Hg0.0625Cd0.9375S0.3125Se0.5Te0.1875/In0.8125Al0.1875As on In0.125Al0.875As(001) by ML-HSE06+SOC (remark: this method failed a lab check) -> hole barrier from the first layer into the second -0.51 eV
InxAl1−xAs (x = 0.75)/GaAs1−xPx (x = 0.4375) heterojunction, strained to GaP (001) by ML-HSE06+SOC (remark: this method failed a lab check) -> hole barrier from the first layer into the second 0.42 eV
InAs1−xPx (x = 0.25)/Al0.5625Ga0.4375As0.4375Sb0.5625 heterojunction, strained to InP (001) by ML-HSE06+SOC (remark: this method failed a lab check) -> hole barrier from the first layer into the second -0.21 eV
Cd0.25Mg0.75S0.0625Se0.9375/GaAs0.5P0.5 on GaAs(110) by ML-HSE06+SOC (remark: this method failed a lab check) -> hole barrier from the first layer into the second -1.25 eV